At the ML-HSE06 hybrid DFT level, Gd$_2$CaO$_4$ (I$\bar{4}$, tetragonal) shows an estimated band-gap energy of 5.29 eV. According to ML-HSE06 hybrid DFT, Nb2O5 (P63/mmc) has an estimated band-gap energy of 3.36 eV. According to ML-HSE06 hybrid DFT, ZnNa$_4$TeO$_6$ (C2, monoclinic) has an estimated band-gap energy of 4.06 eV. According to ML-HSE06 hybrid DFT, PtScAs (F$\bar{4}$3m, cubic) has an estimated band-gap energy of 0.34 eV. At the ML-GW (G0W0 from r2SCAN) level, Y2C3Se (Fmmm) shows an estimated band-gap energy of 1.06 eV. According to ML-HSE06 hybrid DFT, Sr$_6$Mg$_9$As$_3$W$_2$N$_{11}$ (P2$_1$, monoclinic) has an estimated band-gap energy of 2.60 eV. According to ML-HSE06 hybrid DFT, Fe$_2$Ba$_3$Te$_3$O$_3$ (C2/m, monoclinic) has an estimated band-gap energy of 1.59 eV. According to ML-HSE06 hybrid DFT, Ni$_2$CaN$_2$O$_9$ (I4/m, tetragonal) has an estimated band-gap energy of 2.02 eV.